Machine-learning estimates, not calculations

crystal  space group  system  functional  remark  result
o-hafnium(IV) oxide  Pca21  Fe atom occupying a Hf lattice site adjacent to a N atom occupying an O lattice site  ML-predicted HSE06  shallow levels aren't counted  transition level above valence band (+3/+2) 1.45 eV
hexagonal lanthanum sesquioxide  -  Cd atom occupying a La lattice site adjacent to a Mn atom occupying a La lattice site  ML-predicted HSE06  shallow levels aren't counted  transition level above valence band (+2/+1) 0.6 eV
theta-aluminum(III) oxide  -  Be atom occupying an Al lattice site adjacent to a Ta atom occupying an Al lattice site  surrogate HSE06  -  binding energy (positive if they attract) (between neutral defects) 4.72 eV
rhombohedral lanthanum aluminium oxide  -  Hf atom occupying an Al lattice site adjacent to a Zr atom occupying a La lattice site  ML-predicted HSE06  -  binding energy (positive if they attract) (Hf_Al(+1) + Zr_La(0) + e⁻ → Hf_Al–Zr_La(0)) 0.4 eV
β-Ga2O3  C2/m  interstitial C next to interstitial Cl  surrogate HSE06  -  binding energy (positive if they attract) (C_i(0) + Cl_i(0) → C_i–Cl_i(0)) 0.92 eV
Sc2O3  Ia-3  Sn migration by the interstitial mechanism, bixbyite, charge +2  ML-r²SCAN  -  migration barrier 1.64 eV
beta-trisilicon tetranitride  P63/m  Al atom occupying a Si lattice site adjacent to C at an interstitial site  ML-HSE06  -  binding energy (positive if they attract) (Al_Si(-1) + C_i(-1) → Al_Si–C_i(-2)) -0.35 eV
diamond cubic elemental silicon  Fd-3m  substitutional Sb dopant adjacent to Mn at an interstitial site  ML-predicted HSE06  -  binding energy (positive if they attract) (between neutral defects) 0.2 eV